Estimates for ideal, clean interfaces

- P63mc Ru7B3(0001) on P63/mmc Tl(0001): ML-estimated r²SCAN+rVV10 work of separation 2.68 J/m²
- PrHg (100)/PtS (101) stack: ML-estimated r²SCAN+rVV10 (remark: this method failed a lab check: work of separation) work of separation 3.02 J/m²
- Yb (100)/Pd4Se (110) stack: ML-estimated r²SCAN+rVV10 work of separation 3.47 J/m²
- HfN (100)/Ta2C (0001) stack: ML-estimated r²SCAN+rVV10 work of separation 2.96 J/m²